Surrogate-model predictions for known or invented materials

[ML-r2SCAN] TiH2/β-Ga2O3(010) interface: interface energy = -0.3 J/m²